Surrogate-model predictions

surrogate r2SCAN+rVV10 gives a film of SrHCl(001) on hexagonal BN(0001) a work of separation per unit area of 0.22 J/m².
surrogate r2SCAN+rVV10 predicts that Pm-3m K3AuO(100) on I4/mmm Ba2ZrS4(001) has a work of separation per unit area of 0.46 J/m².
surrogate r2SCAN+rVV10 gives a film of HgIn(011̄2) on TbMg(100) a work of separation per unit area of 2.39 J/m².
surrogate r2SCAN+rVV10 gives Im-3m Ta(110) on Pa-3 RuTe2(110) (remark: this method failed a lab check: work of separation) a work of separation per unit area of 3.13 J/m².
surrogate r2SCAN+rVV10 predicts that a film of WSi₂(110) on V₃B₂(110) has a work of separation per unit area of 5 J/m².
surrogate r2SCAN+rVV10 predicts that a film of TaO₂(100) on HfSi(001) has a work of separation per unit area of 1.35 J/m².
surrogate r2SCAN+rVV10 predicts that Fm-3m Au(111) on I-42m NiSi3P4(102) (remark: this method failed a lab check: work of separation) has a work of separation per unit area of 1.78 J/m².
surrogate r2SCAN+rVV10 gives a film of Ti₃AlN(100) on Cu(111) a work of separation per unit area of 3.2 J/m².
surrogate r2SCAN+rVV10 predicts that a film of TiAl(001) on Ir₃Si(101) has a work of separation per unit area of 6.04 J/m².
surrogate r2SCAN+rVV10 gives I4/mcm Ni2B(211) on I4/mcm Co2B(101) a work of separation per unit area of 4.54 J/m².
surrogate r2SCAN+rVV10 predicts that K(110) on a rhombohedral MoB2-type MoB₂(011̄2) substrate (remark: this method has passed no lab check, and failed one on pairs that react) has an interface separation energy of 1.34 J/m².
surrogate r2SCAN+rVV10 gives Bi(0001) on CaF2(110) (fluorite structure) (remark: this method failed a lab check: a work of adhesion's change between two substrates) an interface separation energy of 0.24 J/m².